Estimates, from a fitted model

For each compound: ML-estimated formation enthalpy [eV/atom]; ML-estimated volume per atom [Å³/atom]
Ba5W2I4O21 = -1.92 16.86
monoclinic Mg(TlF4)2 (C2/m, No. 12) = -2.37 13.41
RbP3O8 = -2.44 14.21
In2Rh3Se2 = -0.49 18.61
ZrAs2O7 (zirconium pyroarsenate) = -2.16 14.89
AgScS2 = -1.43 19.86
ScBiF6 = -3.23 15.41
F-43m Fe0.9Li0.1Sb2S4 = -0.39 22.3
HfC0.3N0.7 = -1.73 11.89
Ge3Mn2 = -0.11 14.84
WCO4 = -1.69 13.09
Li2MoSe3 = -1.01 18.32
Na3Sc2HSeS3 = -1.59 19.45
CsSrTa2Bi3O11 = -2.32 15.14
Li16.27Pt0.15Si4 = -0.25 15.91
Cs2S2O7 (cesium disulfate) = -1.91 19.14
Mn2GaSn = -0.13 16.79
ZrI4 (zirconium tetraiodide) = -1.01 41.2
K2SrO2 = -2.02 19.94
TlCuSe1.5S0.5 = -0.24 24.2
PbAu = -0.11 23.8
CaCsO4P = -3.00 15.75
Y3Sn2 = -0.79 28.0
MgSeO4 (magnesium selenate) = -1.67 12.03
Ag3TaO4 = -1.40 14.20
CaLiO2 = -2.48 11.30
cubic H2RbYCl6 (Fm-3m, No. 225) = -1.86 26.1
Ga3Pd2 = -0.62 15.97
orthorhombic VAgO2F2 (Pca2_1, No. 29) = -2.08 12.89
MgGe = -0.21 20.3
ZnH2 (zinc hydride) = 0.04 11.14
SiNiO3 = -2.38 10.12